# Output of a DFT surrogate for possibly hypothetical materials

Q: What does ML-r2SCAN+D4 give for AlSc₃B₄S₂ (#187)?
A: The bulk modulus B_0 is 151 GPa.

Task: estimate the ML-DFT (r2SCAN) result for NpY₃Ge₃ (#161).
Answer: bulk modulus B_0 71 GPa

Q: What does ML-DFT (r2SCAN) give for LaZn₄AgO₆ (#70)?
A: The bulk modulus B_0 is 119 GPa.

Task: estimate the ML-DFT (r2SCAN) result for Mg5Pt4Zn4 (P2/m).
Answer: bulk modulus B_0 100 GPa

Q: What does ML-DFT (r2SCAN) give for Ti₇ScHf₂LuN₁₃ (#65)?
A: The bulk modulus B_0 is 246 GPa.

Task: estimate the ML-DFT (r2SCAN) result for Sr₂Se₃ (#148).
Answer: bulk modulus B_0 34 GPa

Task: estimate the ML-r2SCAN+rVV10 result for BiLiO₃ (#52).
Answer: bulk modulus B_0 92 GPa

Q: What does ML-DFT (r2SCAN) give for AuNi₁₀AlSc₃Ca (#11)?
A: The bulk modulus B_0 is 140 GPa.

Task: estimate the ML-r2SCAN+U result for HfNiO₃ (#148).
Answer: bulk modulus B_0 184 GPa

Q: What does ML-DFT (r2SCAN) give for SnPt₅P (#123)?
A: The bulk modulus B_0 is 216 GPa.

Q: What does ML-r2SCAN+U give for Al₄O₅F₃ (#1)?
A: The bulk modulus B_0 is 185 GPa.

Task: estimate the ML-r2SCAN+rVV10 result for NdNi2Sb2 (P4/nmm).
Answer: bulk modulus B_0 112 GPa